Calculated results with some random noise added

Q: What does approximate HSE06 hybrid DFT give for a single vacancy adjacent to a substitutional Mg dopant (VC–MgC) in diamond (carbon)?
A: The binding energy of the complex for Mg_C^1- + V_C^0 ⇌ (Mg_C-V_C)^1- (positive if bound) is 8.54 eV.

Q: What does approximate HSE06 hybrid DFT give for an O vacancy adjacent to a substitutional Cl impurity at the O site (VO–ClO) in sapphire (aluminum oxide) (remark: the host may rearrange around Cl_O–v_O(-1))?
A: The (0/1-) thermodynamic transition level above the valence band edge is 6.68 eV.

Task: estimate the approximate HSE06 hybrid DFT result for an O vacancy adjacent to a substitutional Hf impurity at the Y site (VO–HfY) in cubic yttria in Ia-3.
Answer: binding energy of the complex for Hf_Y^0 + V_O^0 ⇌ (Hf_Y-V_O)^0 (positive if bound) 0.34 eV

Task: estimate the approximate HSE06 hybrid DFT result for a Si vacancy adjacent to a substitutional N impurity at the C site (VSi–NC) in 3C-silicon carbide (remark: v_Si can rearrange into a lower defect).
Answer: binding energy of the complex for N_C^1+ + V_Si^0 ⇌ (N_C-V_Si)^1+ (positive if bound) 0.81 eV